Compound	Space group	Case	Functional	Remark	Result
Cmcm ZrSi2(001) on P2/c ScNbO4(010)	-	-	ML-r2SCAN+rVV10	this method failed a lab check	W_sep 1.0 J/m²
1L-SnS₂/Ti₂CCl₂	-	-	ML-r2SCAN+rVV10 with HSE06 band edges	this method failed a lab check	n-type barrier height 0.3 eV
Y₂CuB₄O₁₀	P2₁/c, #14	oxygen vacancy migration, ion charge: -2, path: the easiest	ML-r2SCAN on a learned potential's paths	-	activation barrier for hopping 1.1 eV
V₁₂CoSi₃	Pmmm, #47	-	ML-r2SCAN	-	shear modulus G 105 GPa